Q: What does ML-G0W0 with spin-orbit coupling give for Na8HgTe4 in P4/mmm?
A: The predicted energy gap is 2.20 eV.

Task: estimate the ML-HSEsol result for orthorhombic NbRb3K3AsSe8 in Pnnm, orthorhombic.
Answer: predicted energy gap 1.98 eV

Task: estimate the ML-HSE06 result for rhombohedral Mo4Ca9Sr3O24 in R3m, rhombohedral.
Answer: predicted energy gap 3.55 eV

Q: What does ML-HSE06 give for orthorhombic Ga2NiLaGe in Imm2, orthorhombic?
A: The predicted energy gap is 0.00 eV.

Q: What does ML-GW (G0W0@r²SCAN) give for monoclinic MgCa3Ba8Se4O24 in P2_1, monoclinic?
A: The predicted energy gap is 4.98 eV.

Task: estimate the ML-HSE06 result for tetragonal Be2SiSe4 in I-4, tetragonal.
Answer: predicted energy gap 2.70 eV

Task: estimate the ML-HSE06 result for monoclinic NpCdSr2O6 in P2_1/c, monoclinic.
Answer: predicted energy gap 3.97 eV

Q: What does ML-GW (G0W0@r²SCAN) give for hexagonal ScHSe in P-6m2, hexagonal?
A: The predicted energy gap is 1.83 eV.

Task: estimate the ML-PBE0 result for monoclinic NiBa15O4F24 in Cm, monoclinic.
Answer: predicted energy gap 5.21 eV

Q: What does ML-HSE06 give for monoclinic Al3GaP4 in P2_1/c, monoclinic?
A: The predicted energy gap is 2.27 eV.

Task: estimate the ML-HSE06 result for orthorhombic PaPtKS3 in Cmmm, orthorhombic.
Answer: predicted energy gap 1.11 eV

Q: What does ML-HSE06 give for orthorhombic SnGaBi2Te6 in Imm2, orthorhombic?
A: The predicted energy gap is 0.00 eV.